Predictions of a model fitted to DFT (not calculations).

| compound | symmetry | system | theory | remark | trap level Et − Ev (+/0) [eV] |
|---|---|---|---|---|---|
| ZnGeAs2 | I-42d | substitutional Al impurity at the Zn site | ML-DFT-HSE06 | further charges may be stable | 1.1 |
| Si | Fd-3m | interstitial Li atom | ML-DFT-HSE06 | further charges may be stable | 1.2 |
| Bi2O2Se | R-3m | O-on-Bi antisite | ML-DFT-HSE06 | further charges may be stable | 0.3 |
| Cd2ZnTe3 | Cc | substitutional Ru impurity at the Cd site | ML-DFT-HSE06 | further charges may be stable | 0.3 |
| BaSn2O3 | C2/c | substitutional Si impurity at the Sn site | ML-r²SCAN with HSE06 band edges | further charges may be stable | 0.6 |
| Li4AgI5 | Pna2_1 | substitutional Zn impurity at the Li site | ML-DFT-HSE06 | further charges may be stable | 3.1 |
| BaLaY3Si3O13 | P21 | Ba on Y's site | ML-DFT-HSE06 | further charges may be stable | 0.6 |
| δ-NaAsSe2 | - | substitutional F impurity at the Se site | ML-r²SCAN+rVV10 with HSE06 band edges | further charges may be stable | 0.7 |
| CuScO2 | P6_3/mmc | O self-interstitial | ML-r²SCAN with HSE06 band edges | further charges may be stable | 0.8 |
| Ce4O4I3Br | P4mm | substitutional Sc impurity at the Ce site | ML-DD-RSH-CAM | further charges may be stable | 2.1 |
| Ba3SbN | P63/mmc | Y on Ba's site | ML-r²SCAN+rVV10 with HSE06 band edges | further charges may be stable | 1.4 |
| Cd2ZnSe3 | Imm2 | Au on Cd's site | ML-r²SCAN+rVV10 with HSE06 band edges | further charges may be stable | 0.2 |
| Mg3N2 | Ia-3 | substitutional C impurity at the N site | ML-r²SCAN with HSE06 band edges | further charges may be stable | 0.9 |
| Bi3Al5O12 | Ia-3d | substitutional Si impurity at the Al site | ML-DFT-HSE06 | further charges may be stable | 4.0 |
| Ta2Pd3Se8 | Pbam | substitutional Br impurity at the Se site | ML-DFT-HSE06 | further charges may be stable | 0.9 |
| RbZnAlF6 | P-31c | Zn on Rb's site | ML-DD-RSH-CAM | further charges may be stable | 8.4 |
| Cu4Ag2P2PbO9 | P-42c | substitutional Cr impurity at the Cu site | ML-r²SCAN with HSE06 band edges | further charges may be stable | 1.5 |
| SnGeO4 | Cmmm | substitutional H impurity at the O site | ML-r²SCAN with HSE06 band edges | further charges may be stable | 2.9 |
| NaZnAl2N3 | Pnc2 | N self-interstitial | ML-r²SCAN with HSE06 band edges | further charges may be stable | 1.4 |
| BiRuSe | P2_1/c | substitutional H impurity at the Se site | ML-DD-RSH-CAM | further charges may be stable | 0.5 |
| K2NaUTe4 | P2/m | Re on U's site | ML-r²SCAN+rVV10 with HSE06 band edges | further charges may be stable | 0.5 |
| GeS2 | I41/acd | Sb on Ge's site | ML-DFT-HSE06 | further charges may be stable | 1.8 |
| SrGa2SnO6 | R-3 | substitutional Cl impurity at the O site | ML-DD-RSH-CAM | further charges may be stable | 6.1 |
| LaCuHf2N4 | Cmcm | substitutional Mg impurity at the Cu site | ML-DFT-HSE06 | further charges may be stable | 1.0 |